- glassy Sn-In-Si-Zn-O (cation ratio Sn:In:Si:Zn = 53:23:16:8): ML-r²SCAN+rVV10 (remark: a learned potential made the glass) energy of formation ΔEf -1.93 eV atom⁻¹